{"compound": "Ti2FeNiO6", "space_group": "P1", "method": "ML-PBEsol+U", "largest shear d [pC/N]": 6.2}
{"compound": "Fe3HfCa5Te3O7", "space_group": "P63mc", "method": "ML-r²SCAN and HSE06", "largest shear d [pC/N]": 5.3}
{"compound": "S4Br2O15", "space_group": "P1", "method": "ML-r²SCAN+rVV10 and r²SCAN", "largest shear d [pC/N]": 15.6}
{"compound": "Cd3Al4Mg3Se12", "space_group": "Cc", "method": "ML-r²SCAN", "largest shear d [pC/N]": 8.6}
{"compound": "NiPtO3", "space_group": "R3", "method": "ML-r²SCAN", "largest shear d [pC/N]": 4.0}
{"compound": "Ni3ZnF8", "space_group": "I-4", "method": "ML-r²SCAN+U and HSE06", "largest shear d [pC/N]": 2.21}
{"compound": "Ti2MnBaO6", "space_group": "P42mc", "method": "ML-r²SCAN+U and HSE06", "largest shear d [pC/N]": 33.0}
{"compound": "Zn4P6N12S", "space_group": "I-43m", "method": "ML-r²SCAN", "largest shear d [pC/N]": 0.91}
{"compound": "AlZn2PN4", "space_group": "I-4", "method": "ML-r²SCAN", "largest shear d [pC/N]": 3.5}
{"compound": "V4Rb4O11", "space_group": "Pm", "method": "ML-r²SCAN+U and HSE06", "largest shear d [pC/N]": 18.9}
{"compound": "CrMgY3S7", "space_group": "P63", "method": "ML-r²SCAN and HSE06", "largest shear d [pC/N]": 7.8}
{"compound": "HgCsF3", "space_group": "P3121", "method": "ML-r²SCAN+rVV10 and r²SCAN", "largest shear d [pC/N]": 5.7}
{"compound": "Sn2Mg2Sb3P", "space_group": "C2", "method": "ML-r²SCAN+rVV10 and r²SCAN", "largest shear d [pC/N]": 3.5}
{"compound": "CoTb3O6", "space_group": "Cmc21", "method": "ML-r²SCAN+rVV10 and r²SCAN", "largest shear d [pC/N]": 7.4}
{"compound": "Al2CaCO6", "space_group": "Cc", "method": "ML-r²SCAN", "largest shear d [pC/N]": 7.1}
{"compound": "B11O15N", "space_group": "P1", "method": "ML-r²SCAN", "largest shear d [pC/N]": 5.9}